These calculated values have been blurred a little, so none is exact

approximate hybrid DFT (HSE06) predicts that Al-site Hf adjacent to Al-site Si in theta-Al2O3 has a pair binding energy (energy released on pairing) for neutral pair from neutral constituents of 1.55 eV.